All values below are estimates from a machine-learned model of what the named method would give, not calculations or measurements. Some random noise has been added.

Within surrogate hybrid DFT (HSE06), the pair binding energy (positive means attraction) for neutral defects for the Mn–C complex (Mn(Ge)–C(Si)) in zinc-blende SiGe (ordered alloy structure) comes to about 0.8 eV.
Modelling a layer of Rh (111) on a substrate of Sr2TiO4 (001) with 0.58 ML of B sandwiched between them (remark: not checked against measurements) with surrogate DFT (r2SCAN), one finds that the separation energy per unit area (after relaxation, impurity kept on the side that minimizes the energy) is 2.8 J m-2.
System: a single Cu interstitial at the interface that Si (111) forms with V4As3 (remark: an idealized interface); functional: surrogate DFT (r2SCAN); dopant segregation energy (positive if the dopant prefers the semiconductor interior to every interface site): -1.08 eV.
[surrogate r2SCAN+rVV10] The relaxed interfacial work of separation for the Au (001)/IrO2 (110) interface with 3.8 atoms of C per square nanometre (remark: this method has passed no lab check, and failed one on pairs that react) is 1.7 J m-2.
Note that the surrogate hybrid DFT (HSE06) binding energy (positive if they attract) (between neutral defects) for C on O's site next to interstitial Co in rutile TiO2 (P42/mnm) is about 2.5 eV.
At the surrogate r2SCAN+rVV10 level, the work of separation for the NiAl (110)/VC (001) interface after the addition of N at an areal density of 9.1 nm^-2 (remark: this method has passed no lab check, and failed one on pairs that react) is 1.34 J m-2.
Method: surrogate DFT (r2SCAN); property: energy of segregation (dopant at the optimal interface site minus dopant in the semiconductor); structure: an interstitial Pd atom where Ti meets SiGe (100) (remark: an idealized interface); value: about -2.2 eV.
When vanadium on Ge's site next to interstitial Al in zinc-blende SiGe (F-43m, an ordered alloy) is treated with surrogate hybrid DFT (HSE06), the binding energy of the complex for neutral defects (> 0 is attractive) is 1.8 eV.
The entry for Pt on Ti's site next to interstitial Ta in tetragonal SrTiO3 (I4/mcm) records the surrogate hybrid DFT (HSE06) pairing energy for neutral defects (isolated defects minus complex) as 7.2 eV.
Based on surrogate hybrid DFT (HSE06), the pairing energy (neutral defects, energy cost of separating the pair) for the Au–H complex (Au_Ge–H_i) in α-Ge is estimated at 1.1 eV.
Within surrogate DFT (r2SCAN), the solute segregation energy (energy with the dopant at its preferred interface site less that with it in the semiconductor) for the Cu_i defect in the interfacial region of Mo3Si (A15)/Ge (100) (remark: an idealized interface) comes to -1.6 eV.
Next is the Nb_Si–F_Si center in diamond cubic Si, where surrogate hybrid DFT (HSE06) puts the Eb for neutral pair from neutral constituents (positive = bound) at about 2.66 eV.
Surrogate hybrid DFT (HSE06) binding energy (positive if they attract) (between neutral defects) for the Hf–Ca complex (HfSi–CaGe) in zincblende Si₀.₅Ge₀.₅ (ordered alloy): about 2.2 eV.
For a single Co interstitial at the interface between YSi (CrB type) and Ge (100) (remark: an idealized interface), the best-site segregation energy (interface minus semiconductor interior) at the surrogate DFT (r2SCAN) level of theory is about -2.01 eV.
In the surrogate r2SCAN+rVV10 description of α-cristobalite-type SiO2 (001) coated with Tl (0001), with N at an areal density of 10.8 nm^-2 at the boundary (remark: this method failed a lab check: a work of adhesion's change between two substrates), the relaxed work of adhesion is 0.40 J m-2.
